Machine-learning estimates, not calculations

Compound	Symmetry	System	Theory	Result
3C-SiC	-	Al replacing Si adjacent to H replacing C	ML-HSE06 hybrid DFT	Eb (neutral pair from neutral constituents, positive if bound) 1.7 eV
diamond cubic Si	Fd-3m	In on Si's site next to interstitial N	surrogate HSE06 hybrid DFT	Eb (In_{Si}^{-1} + N_{i}^{0} → (In_{Si}–N_{i})^{-1}, positive if bound) 0.47 eV
ferroelectric orthorhombic HfO2	-	Si replacing Hf adjacent to an interstitial C atom	ML-HSE06 hybrid DFT	Eb (Si_{Hf}^{0} + C_{i}^{0} → (Si_{Hf}–C_{i})^{0}, positive if bound) 2.05 eV